Surrogate-model predictions

## ScNi2(100) (Fd-3m)/HfMo2(100) (Fd-3m) stack
ML-r²SCAN+rVV10 results
work of separation W_sep: 4.4 J m⁻²

## CsPbBr3(100) (Pm-3m)/BaTiO3(010) (Amm2) stack
ML-r²SCAN+rVV10 results
work of separation W_sep: 0.7 J m⁻²

## Ti3SiC2(0001) (P63/mmc)/HfN(100) (Fm-3m) stack
ML-r²SCAN+rVV10 results
work of separation W_sep: 3 J m⁻²

## Nb3Sn(110) (Pm-3n)/Sc2Se3(001) (Fddd) stack
ML-r²SCAN+rVV10 results
remark: this method failed a lab check: work of separation
work of separation W_sep: 2.2 J m⁻²

## F-43m TiPtGe(100) on F-43m CdS(100)
ML-r²SCAN+rVV10 results
work of separation W_sep: 1.9 J m⁻²

## V5Si3(110) (I4/mcm)/PbTe(110) (Fm-3m) stack
ML-r²SCAN+rVV10 results
remark: this method failed a lab check: work of separation
work of separation W_sep: 2.2 J m⁻²

## LaRu2(111) (Fd-3m)/BaPd(010) (Cmcm) stack
ML-r²SCAN+rVV10 results
work of separation W_sep: 1.5 J m⁻²

## YSb(100) (Fm-3m)/Pd2Si(10-10) (P-62m) stack
ML-r²SCAN+rVV10 results
work of separation W_sep: 1.8 J m⁻²

## P21/m ZrSe3(001) on F-43m ZnS(110)
ML-r²SCAN+rVV10 results
work of separation W_sep: 0.3 J m⁻²

## WP2(010) (Cmc21)/IrO2(110) (P42/mnm) stack
ML-r²SCAN+rVV10 results
work of separation W_sep: 2 J m⁻²

## P63/mmc Mg(10-10) on Cmcm NiB(010)
ML-r²SCAN+rVV10 results
work of separation W_sep: 2.3 J m⁻²

## TiS3(001) (P21/m)/Ba2ZnAs2(110) (Ibam) stack
ML-r²SCAN+rVV10 results
work of separation W_sep: 0.6 J m⁻²